Machine-learning estimates, not calculations

At the ML-estimated hybrid DFT (HSE06) level, a complex of Cu in an interstitial position and a Te dopant on an O site in o-HfO2 (space group Pca21) shows a pairing energy for Te_O (q = +4) + Cu_i (q = +2) → (Te_O-Cu_i) (q = +6) (> 0 is attractive) of -1.02 eV. According to estimated hybrid DFT (HSE06), a complex of a vacancy on the Al sublattice and a Fe dopant on an Al site in α-Al2O3 (remark: shallow levels aren't counted) has a (+1/0) charge transition level above the VBM of 0.97 eV. At the ML-hybrid DFT (HSE06) level, Hf on Ga's site next to interstitial K in wurtzite GaN (space group P63mc) shows a pairing energy for Hf_Ga (q = +1) + K_i (q = +1) → (Hf_Ga-K_i) (q = +2) (> 0 is attractive) of -0.35 eV. According to ML-estimated hybrid DFT (HSE06), Co on Si's site next to O on C's site in 4H-SiC (space group P63mc) (remark: shallow levels aren't counted) has a (0/-1) charge transition level above the VBM of 2.79 eV. According to estimated hybrid DFT (HSE06), a complex of a Si dopant on a S site and a C dopant on a W site in 2H-WS2 (space group P63/mmc) has a pairing energy for EF at the CBM (> 0 is attractive) of 0.2 eV. According to surrogate DFT (r2SCAN), interstitial Mo (Mo_i) diffusion in β-Ga2O3 (space group C2/m) (q=+3) has a migration barrier of 1.39 eV. At the ML-hybrid DFT (HSE06) level, a complex of N in an interstitial position and a Cd dopant on a Si site in low quartz (SiO2) (remark: shallow levels aren't counted) shows a (0/-1) charge transition level above the VBM of 2.6 eV. According to ML-predicted hybrid DFT (HSE06), a complex of N in an interstitial position and a Cu dopant on a Zn site in wurtzite ZnO has a pairing energy for EF at the CBM (> 0 is attractive) of 0.52 eV. According to estimated DFT (r2SCAN), interstitial Br (Br_i) diffusion in diamond-cubic C (space group Fd-3m) (q=+3) has a migration barrier of 5.51 eV. According to ML-predicted hybrid DFT (HSE06), K on Al's site next to Li on Al's site in wurtzite AlN (space group P63mc) has a pairing energy for K_Al (q = -2) + Li_Al (q = -2) → (K_Al-Li_Al) (q = -4) (> 0 is attractive) of -1.53 eV. According to ML-predicted hybrid DFT (HSE06), N on O's site next to interstitial Ni in rutile GeO2 (space group P42/mnm) (remark: shallow levels aren't counted) has a (0/-1) charge transition level above the VBM of 3.57 eV. At the surrogate hybrid DFT (HSE06) level, a complex of a W dopant on an In site and a B dopant on a Ga site in CuAu-type InGaAs2 (an ordered alloy) shows a pairing energy for B_Ga (q = 0) + W_In (q = +1) → (B_Ga-W_In) (q = +1) (> 0 is attractive) of -0.03 eV. According to ML-hybrid DFT (HSE06), a complex of a Mn dopant on a Zr site and a Cl dopant on an O site in m-ZrO2 (remark: shallow levels aren't counted) has a (+2/+1) charge transition level above the VBM of 0.79 eV. At the ML-estimated hybrid DFT (HSE06) level, a complex of H in an interstitial position and a Ti dopant on an Al site in rhombohedral LaAlO3 (space group R-3c) shows a pairing energy for Ti_Al (q = 0) + H_i (q = -1) → (Ti_Al-H_i) (q = -1) (> 0 is attractive) of 0.46 eV. At the ML-estimated DFT (r2SCAN) level, Si migration by the interstitial mechanism in ZnSe (space group F-43m) (zinc-blende, charge +4) shows a migration barrier of 1.8 eV. According to ML-predicted hybrid DFT (HSE06), a complex of a vacancy on the Hf sublattice and a N dopant on an O site in Hf1 O4 Zr1 (space group Pc) (an ordered alloy) (remark: shallow levels aren't counted) has a (-2/-3) charge transition level above the VBM of 2.91 eV. At the surrogate hybrid DFT (HSE06) level, La on In's site next to Mg on In's site in bixbyite In2O3 (space group Ia-3) (remark: shallow levels aren't counted) shows a (+1/0) charge transition level below the CBM of 1.94 eV. According to estimated hybrid DFT (HSE06), a complex of F in an interstitial position and a P dopant on an O site in wurtzite BeO (space group P63mc) (remark: shallow levels aren't counted) has a (+1/0) charge transition level above the VBM of 2.81 eV. At the ML-predicted hybrid DFT (HSE06) level, a complex of Na in an interstitial position and an Y dopant on a Si site in zircon (ZrSiO4) (remark: shallow levels aren't counted) shows a (+1/0) charge transition level below the CBM of 5.7 eV. According to estimated hybrid DFT (HSE06), N on O's site next to interstitial Co in cubic Sc2O3 (space group Ia-3) has a pairing energy for N_O (q = -1) + Co_i (q = 0) → (N_O-Co_i) (q = -1) (> 0 is attractive) of 0.35 eV. According to ML-hybrid DFT (HSE06), Pd on Si's site next to Pt on Si's site in diamond cubic Si (space group Fd-3m) (remark: shallow levels aren't counted) has a (-1/-2) charge transition level above the VBM of 1.05 eV. At the surrogate hybrid DFT (HSE06) level, a complex of interstitial Ti and a vacancy on the O sublattice in rutile TiO2 shows a pairing energy for V_O (q = 0) + Ti_i (q = 0) → (V_O-Ti_i) (q = 0) (> 0 is attractive) of 0.76 eV. At the ML-estimated hybrid DFT (HSE06) level, interstitial Mo (Mo_i) diffusion in cuprite Cu2O (space group Pn-3m) (q=0) shows a migration barrier of 0.92 eV. According to ML-predicted hybrid DFT (HSE06), a complex of C in an interstitial position and a Sn substitutional in diamond-cubic Ge (space group Fd-3m) has a pairing energy for Sn_Ge (q = 0) + C_i (q = +1) → (Sn_Ge-C_i) (q = +1) (> 0 is attractive) of 0.22 eV. According to ML-hybrid DFT (HSE06), a complex of Cr in an interstitial position and a Zn dopant on a Mo site in molybdenite (MoS2) (space group P63/mmc) has a pairing energy for Zn_Mo (q = -3) + Cr_i (q = +1) → (Zn_Mo-Cr_i) (q = -2) (> 0 is attractive) of 2.23 eV. According to ML-hybrid DFT (HSE06), a complex of C in an interstitial position and a W dopant on a Sn site in rutile SnO2 has a pairing energy for W_Sn (q = 0) + C_i (q = +2) → (W_Sn-C_i) (q = +2) (> 0 is attractive) of 1.14 eV. At the estimated hybrid DFT (HSE06) level, a complex of a W dopant on a La site and a Hf dopant on a La site in hexagonal La2O3 (space group P-3m1) (remark: shallow levels aren't counted) shows a (-1/-2) charge transition level above the VBM of 4.69 eV. According to surrogate hybrid DFT (HSE06), Ge on Hf's site next to Ti on Si's site in HfSiO4 (space group I41/amd) (remark: shallow levels aren't counted) has a (+1/0) charge transition level below the CBM of 6.84 eV.